Learned estimates of DFT results for materials that may not exist

With ML-r2SCAN+SOC, we obtain for RbTlI4 (space group P21/c) an energy separation of the spin-split valence bands of 0.00 meV.